Pb5Ta4O15 (P-3c1, #165), Na interstitial defect (Na_i), at the allowed chemical potentials that minimize its formation energy by ML-r2SCAN with HSE06 band edges (remark: further charges may be stable) → midgap formation energy 1.13 eV
junction between Si1−xSnx (x = 0.03125) and Ge, pseudomorphic on GaAs(110) by ML-HSE06+SOC (remark: this method failed a lab check) → CBO (second layer − the first layer) 0.42 eV
amorphous Ge19Sb2Se66Te13 by ML-r2SCAN+rVV10 (remark: a learned potential made the glass) → ρ 4.46 g/cc
amorphous Ni77Te23 oxide by ML-r2SCAN+rVV10 (remark: a learned potential made the glass) → ΔE_f -1.44 eV per atom
TiSnGePdBr12 (P-1, #2) by ML-DFT-r2SCAN → effective mass of electrons 4.0 m_0
Li3Ca6Sn10Ru9 (Immm, #71) by ML-DFT-r2SCAN → predicted band-gap energy 0.00 eV
a-I31Mg30N10Ta29 (density 2.168 g/cm³) by ML-DFT-r2SCAN (remark: a learned potential made the glass) → static dielectric constant ε_0 15.5
a-Ta0.38Si0.29Al0.23Ti0.1O2.075 by ML-r2SCAN+rVV10 (remark: a learned potential made the glass) → ρ 4.80 g/cc
Ag2SnGe2Bi2S8 (Immm, #71), neutral S monovacancy (VS), S-rich limit by ML-r2SCAN+rVV10 → ΔE_f 1.33 eV
CeTiO4 (I41/amd), Ti on Ce's site by ML-DFT-HSE06 (remark: further charges may be stable) → transition level ε(0/−) measured from the VBM 3.26 eV
BaFe2GeSe6 (P4/mbm, #127) by ML-DFT-r2SCAN → effective hole mass 1.38 m_0
NaGe3N4 (Pbca, #61) by ML-r2SCAN+rVV10 → heat of formation -0.30 eV per atom